Approximate values from a learned model

[ML-r²SCAN+U+rVV10] NiGa2Br8 [C2/c]: DOS effective mass m*_DOS (holes) = 6.2 mₑ
[ML-r²SCAN+rVV10] C₃H₅CdPO₂S [P2₁2₁2₁, no. 19]: DOS effective mass m*_DOS (holes) = 4.4 mₑ
[ML-r2SCAN] SrTi(AsO₄)₂ [C2/m, no. 12]: DOS effective mass m*_DOS (holes) = 4.9 mₑ
[ML-r2SCAN] LiLuO₂ [P1̄, no. 2]: DOS effective mass m*_DOS (holes) = 5.6 mₑ
[ML-r²SCAN+rVV10] Sn₂CdI₆ [P3̄1m, no. 162]: DOS effective mass m*_DOS (holes) = 2.73 mₑ
[ML-r2SCAN] Cu₃NbO₄ [P1, no. 1]: DOS effective mass m*_DOS (holes) = 7.0 mₑ
[ML-r²SCAN+rVV10] C₁₂H₁₀CuN₂O₆ [Cc, no. 9]: DOS effective mass m*_DOS (holes) = 12.4 mₑ
[ML-r2SCAN] Cs₄OsO₆ [R3̄c, no. 167]: DOS effective mass m*_DOS (holes) = 15.6 mₑ
[ML-r²SCAN+U] Ga₄O₃(AsO₄)₂ [P1̄, no. 2]: DOS effective mass m*_DOS (holes) = 9.0 mₑ
[ML-r²SCAN+rVV10] Ba3SbN [P63/mmc]: DOS effective mass m*_DOS (holes) = 0.45 mₑ
[ML-r²SCAN+U] Na₄U₃Si₄O₁₇ [C2/m, no. 12]: DOS effective mass m*_DOS (holes) = 13.3 mₑ
[ML-r2SCAN] CaNb₂TeO₈ [C2/m, no. 12]: DOS effective mass m*_DOS (holes) = 3.38 mₑ